Estimates, from a fitted model

For each compound: ML-estimated atomic volume [Å³]; ML-estimated compression modulus [GPa]; ML-estimated thermal conductivity k [W/(m K)]
Ba<sub>2</sub>S<sub>2</sub>O<sub>7</sub>: 15.1, 57, 2.5
Ho<sub>4</sub>Ni<sub>2</sub>InSn<sub>4</sub> intermetallic: 22, 82, 11
CdAs<sub>2</sub>F<sub>12</sub>: 14.0, 19.1, 1.5
Cs<sub>2</sub>LiAlF<sub>6</sub> (cesium lithium aluminum fluoride): 16.5, 30.5, 1.2
KGa<sub>2</sub>SnS<sub>5</sub> (potassium gallium tin sulfide): 25, 26.3, 1.2
MnSb<sub>3</sub>H<sub>4</sub>Se<sub>6</sub>N: 20, 24.2, 1.1
Sr<sub>3</sub>DyMn<sub>2</sub>O<sub>9</sub> (strontium dysprosium manganese oxide): 12.7, 135, 1.7
ScPt2: 16.6, 200, 13
Sr<sub>3</sub>Ga<sub>2</sub>(OH)<sub>12</sub>: 9.8, 48.6, 1.5
Nd<sub>2</sub>PBr<sub>2</sub>: 29, 33.0, 11
ScTeRhO<sub>6</sub>: 11.4, 181, 9
FeC4N6: 14.6, 37.7, 4.8
BeAgH<sub>4</sub>NF<sub>4</sub>: 10.3, 26.5, 1.0
TiCoF<sub>6</sub> (titanium cobalt fluoride): 13.3, 14.6, 2.2
Fe2SnSe3: 21, 38.9, 1.8
CoAg<sub>6</sub>C<sub>5</sub>O<sub>6</sub>Cl<sub>2</sub>: 15.6, 40.4, 0.64